The numbers that follow are not calculations or measurements: all are machine-learned estimates of what the specified method would give. Some random noise has been added.

The table lists the ML-r2SCAN meta-GGA segregation energy (best interface site versus semiconductor bulk, negative values favour pile-up) for a single As atom replacing Ge at the interface of TaC on Ge(110) (remark: an idealized interface) as -1.47 eV.
ML-r2SCAN meta-GGA puts the minimum segregation energy (interface minus semiconductor interior, at the most favourable site) for the HfGe (FeB type)/Si(111) interface with B on the Si sublattice (remark: an idealized interface) at -1.2 eV.
The short answer is that the ML-r2SCAN meta-GGA interface segregation energy for Ag on Ge(111) with the O interstitial at the interface (remark: an idealized interface) is -0.6 eV.
When an interstitial Zn atom in the interfacial region of amorphous Ta0.7La0.3O2.2/Si(001) (remark: an idealized interface; a learned potential made the glass) is treated with ML-r2SCAN meta-GGA, the segregation energy (final minus initial energy as the dopant leaves the semiconductor interior for the best interface site) is -1.49 eV.
When S occupying one Si site at the interface of TiGe2 on Si(111) (remark: an idealized interface) is treated with ML-r2SCAN meta-GGA, the dopant segregation energy (best interface site relative to the semiconductor interior, negative if the interface is preferred) is -2.1 eV.
